ML-DFT-r2SCAN predicts that intermetallic La$_2$Al$_2$Zn (Immm) has an intrinsic resistivity at 300 K of 84 uOhm cm. ML-DFT-r2SCAN predicts that a-Co$_{0.58}$Fe$_{0.26}$B$_{0.08}$Y$_{0.08}$ (remark: a learned potential made the glass) has a mass density of 7.7 g/cm^3. ML-DFT-HSE06 gives an interstitial lithium atom in AuOF (R$\bar{3}$) (remark: further charges may be stable) a trap level E$_t$ − E$_v$ (0/+) of 2.4 eV. ML-r²SCAN with HSE06 band edges predicts that ZrB2 on 4H-SiC(000-1) (remark: this method failed a lab check) has an n-SBH of 0.4 eV. ML-DFT-r2SCAN gives Nd5Ca4Pt (P4/mmm) an elastic shear modulus of 15 GPa. ML-DFT-r2SCAN gives AlRu/amorphous SiO$_2$ (remark: a learned potential made the glass) a W$_{sep}$ (unrelaxed) of 0.9 J/m². ML-DFT-HSE06 gives ordered AlSb$_{0.5}$P$_{0.5}$ (I$\bar{4}$2d) an electronic dielectric constant of 9. ML-DFT-r2SCAN predicts that CsRb3Zn2Pb2 (P21) has a hole effective mass m$_h$* of 1.7 m₀. ML-r²SCAN+rVV10 predicts that non-crystalline P$_{0.76}$Hf$_{0.24}$O$_x$ (remark: a learned potential made the glass) has a formation energy of -2.7 eV/atom. ML-r²SCAN+rVV10 predicts that Cs$_2$Ga$_2$SiAs$_4$Se$_8$ (C2/m) has an E$_{form}$ of -0.6 eV/atom. ML-HSE06+SOC predicts that Si0.46875Ge0.46875Sn0.0625/Si0.1875Ge0.8125 on Ge(001) (remark: this method failed a lab check) has a CBO (Si$_{0.1875}$Ge$_{0.8125}$ relative to Si$_{0.46875}$Ge$_{0.46875}$Sn$_{0.0625}$) of 0.2 eV. ML-DFT-HSE06 predicts that intermetallic Ba$_8$Y$_4$Ga$_3$Au$_9$ (Pmmn) has a predicted VBM–CBM gap of 0.0 eV. ML-DFT-r2SCAN gives HfMnCAs (P6$_3$mc) a ħω_p of 2.6 eV. ML-DFT-HSE06 predicts that Al$_3$AsSe$_3$ (R3m) has a predicted VBM–CBM gap of 2.1 eV. ML-r²SCAN and r²SCAN+rVV10 predicts that Sr$_2$MgAsP (Cmc2$_1$) has a static dielectric constant of 14. ML-r²SCAN with HSE06 band edges gives a Sc$_5$Pb$_3$/ZnO (000$\bar{1}$) Schottky contact (remark: this method failed a lab check) an n-SBH of -0.1 eV. ML-r²SCAN+U gives the nickel manganese iron oxide Ni$_3$MnFe$_8$O$_{16}$ (P$\bar{4}$m2) (remark: without LO-TO splitting) an ω$_{max}$(Γ) of 665 cm^-1. ML-DD-RSH-CAM gives Si on P's site in CoP2 (P21/c) (remark: further charges may be stable) a trap level E$_t$ − E$_v$ (-/0) of 0.0 eV. ML-r²SCAN+rVV10 gives the lanthanum copper carbide LaCuC (P4/mmm) a predicted VBM–CBM gap of 0.0 eV. ML-HSE06+SOC predicts that AlP$_{0.125}$As$_{0.875}$/Al$_{0.0625}$Ga$_{0.9375}$As$_{0.8125}$P$_{0.1875}$ (substrate: GaAs(001)) (remark: this method failed a lab check) has a CBO (Al$_{0.0625}$Ga$_{0.9375}$As$_{0.8125}$P$_{0.1875}$ relative to AlAs$_{0.875}$P$_{0.125}$) of 0.1 eV. ML-r²SCAN+rVV10 gives non-crystalline silicon niobium boron oxynitride (Si$_{0.81}$Nb$_{0.09}$B$_{0.1}$O$_{1.104}$N$_{0.594}$) (remark: a learned potential made the glass) a formation energy of -2.2 eV/atom. ML-DFT-r2SCAN predicts that an amorphous SiO$_2$/HfO$_2$ stack with an oxide layer whose cations are 50% tantalum and 50% samarium (remark: a learned potential made the glass; this method failed a lab check; the HfO2 is largely crystalline) has a Vth change of -0.25 V. ML-DFT-HSE06 gives Ti2In3Ni2Sn11Se18 (Pmm2) a predicted VBM–CBM gap of 0.0 eV. ML-DFT-r2SCAN gives intermetallic LuOsPd (P3) a predicted VBM–CBM gap of 0.0 eV.